# Properties predicted by machine learning for real and hypothetical materials (not calculations)

Pt₈OsAg₃Ni₄Fe₂ in Amm2, no. 38, (010) surface plane / ML-r2SCAN meta-GGA / surface energy σ 1.56 J/m2
MnSi₇Sn₂₄O₄₀ in P2/c, no. 13 / ML-r2SCAN+rVV10 / electron effective mass m* 0.93 m0
V₇Nb₂Mn₂Ge in P-3m1, no. 164 / ML-r2SCAN meta-GGA / electron-phonon resistivity at 300 K 78 μΩ cm
Cu₂Zn₂Eu₃P₂C₂ in P-3m1, no. 164 / ML-HSE06+D3 / estimated VBM–CBM gap 0.00 eV
crystalline Ta₃AgN₄/amorphous HfO₂ gate stack / ML-r2SCAN meta-GGA (remark: a learned potential made the glass) / unrelaxed interfacial separation energy per unit area 1.38 J/m2
AlBrCl₆ in P2₁, no. 4, S(Cl) center / ML-DD-RSH-CAM (remark: further charges may be stable) / (+1/0) thermodynamic transition level above the valence band edge 2.07 eV
Ta7Ir6 in R-3m, neutral Ir vacancy, Ir-rich / ML-r2SCAN meta-GGA / E_f 3.24 eV
YbCo2Pd2Se7 in Fm-3m, (100) surface / ML-r2SCAN meta-GGA / WF 5.24 eV
In₂ZnSe₂S₂ in P1, no. 1 / ML-r2SCAN+rVV10 / isotope-pure κ_ph at T = 300 K, averaged over directions (BTE, r2SCAN) 6.4 W/(m K)
Nb₆La₁₈N₁₁ in I4/mcm, no. 140 / ML-r2SCAN meta-GGA (remark: without LO-TO splitting) / highest-frequency Γ mode without LO–TO splitting 539 cm^-1
In₁₀Nb₇YO₃₄ in Cmcm, no. 63 / ML-r2SCAN meta-GGA / static dielectric constant κ 25.4
a-Mg-Al-O-N (cation ratio Mg:Al = 90:10, N/(N+O) = 0.07) / ML-r2SCAN+rVV10 (remark: a learned potential made the glass) / formation energy -2.70 eV/atom
cubic TmMg(110)/cubic C(110) Schottky contact / ML-r2SCAN+rVV10 with HSE06 band edges (remark: this method failed a lab check; 4f levels left out) / n-SBH 4.35 eV
solid solution of lithium in tungsten at a temperature of 600 K / ML-r2SCAN meta-GGA / ΔG_seg at grain boundaries -0.83 eV
a-ZnSiWGeOx (Zn:Si:W:Ge = 50:23:20:7) / ML-r2SCAN with HSE06's shift (remark: a learned potential made the glass; this method failed a lab check) / estimated optical gap E_opt from Tauc extrapolation 4.33 eV
SmKF₄ in Pnma, no. 62 / ML-r2SCAN meta-GGA / clamped-ion dielectric permittivity ε(∞) 2.30
MnH2 in Pnma, (001) surface, from the bulk band edges / ML-HSE06 hybrid DFT / ionization potential (IP) 5.43 eV
amorphous Hf91Fe5Y4 oxide / ML-r2SCAN meta-GGA (remark: a learned potential made the glass) / static k value 19.3
largely disordered CrIr/amorphous ZrO₂ gate stack / ML-r2SCAN meta-GGA (remark: a learned potential made the glass) / unrelaxed interfacial separation energy per unit area 3.17 J/m2
TaHo₃O₇ in P1, no. 1 / ML-HSE06 hybrid DFT (remark: 4f levels left out) / estimated VBM–CBM gap 5.27 eV
As₁₂H₈Cu₃N₁₄O₆ in P-1, no. 2 / ML-r2SCAN+rVV10 / electron effective mass m* 16.3 m0
a-Ga–Si–Te–Se (6 at.% Ga, 16 at.% Si, 16 at.% Te and 62 at.% Se) / ML-HSE06 hybrid DFT (remark: a learned potential made the glass) / estimated energy gap excluding band tails 1.98 eV
AuAg₃TlTa₃O₁₂ in Pm-3m, no. 221, (100) surface plane / ML-r2SCAN meta-GGA / ionization potential (IP) 5.85 eV
Ni2MnIn in Fm-3m / ML-r2SCAN meta-GGA / G 47.3 GPa